Surrogate-model predictions (not first-principles results):

At the ML-r2SCAN+rVV10 level, ScMg₂KO₄ (P2/m) shows an effective mass (holes) of 1.9 m_0. At the ML-r2SCAN+rVV10 level, HgAg₂SiTe₃Se (Cm) shows an effective mass (holes) of 0.5 m_0. According to ML-r2SCAN, RbC₆O₂Br₄ (P2₁2₁2₁) has an effective mass (holes) of 7 m_0. According to ML-r2SCAN, ScHgCsF₆ (Imma) has an effective mass (holes) of 2.9 m_0. At the ML-r2SCAN level, CaSi2NiO6 (Cmcm) shows an effective mass (holes) of 7 m_0. At the ML-r2SCAN+rVV10 level, C₁₀H₁₄MnO₉ (P1̄) shows an effective mass (holes) of 18 m_0. According to ML-r2SCAN+rVV10, Al₃Na₃K₈P₉ (P1̄) has an effective mass (holes) of 2.9 m_0. According to ML-r2SCAN+rVV10, Ag₃Tl₂Rb₁₀Sb₅ (P3) has an effective mass (holes) of 4 m_0. At the ML-r2SCAN level, BeSe (F-43m) shows an effective mass (holes) of 0.6 m_0. At the ML-r2SCAN level, SnCu₂K₂O₄ (C2/c) shows an effective mass (holes) of 6 m_0. At the ML-r2SCAN level, FeNiNd₃S₇ (P6₃) shows an effective mass (holes) of 3.1 m_0. At the ML-r2SCAN level, ZnSr₄O₅ (Cmcm) shows an effective mass (holes) of 2.2 m_0. At the ML-r2SCAN+rVV10 level, C18H13AgFP (P-1) shows an effective mass (holes) of 8 m_0. According to ML-r2SCAN, Hf₂Ho₂O₇ pyrochlore has an effective mass (holes) of 1.3 m_0. At the ML-r2SCAN+U level, Fe₅MnO₁₂ (C2) shows an effective mass (holes) of 5 m_0. According to ML-r2SCAN, Cu₃La₆RbK₂S₁₂ (Cmcm) has an effective mass (holes) of 3.0 m_0. According to ML-r2SCAN+rVV10, ReTl₂Cl₆ (Fm3̄m) has an effective mass (holes) of 2.9 m_0. According to ML-r2SCAN+U, CoSn₉Ca₅Si₉O₃₃ (P6̄) has an effective mass (holes) of 7 m_0. At the ML-r2SCAN+rVV10 level, C21Au15PrO8 (P1) shows an effective mass (holes) of 1.0 m_0. At the ML-r2SCAN level, SrB₃O₄(OH)₃·H₂O (P2₁/c) shows an effective mass (holes) of 14 m_0. At the ML-r2SCAN+U level, Cu6MoO8 (Pm-3) shows an effective mass (holes) of 2.6 m_0. At the ML-r2SCAN level, BiSb₃F₂₀ (C2) shows an effective mass (holes) of 30 m_0. At the ML-r2SCAN+rVV10 level, Li₂BaCs₃HI₆ (C2/c) shows an effective mass (holes) of 5 m_0. At the ML-r2SCAN+rVV10 level, YLa₂Rb₃Te₆ (C2) shows an effective mass (holes) of 0.7 m_0.